ML-r2SCAN with HSE06 band edges gives a tin-on-phosphorus antisite defect in monoclinic AgSnO(PO4) [#15] (remark: further charges may be stable) a transition level above valence band (0/-1) of 1.42 eV.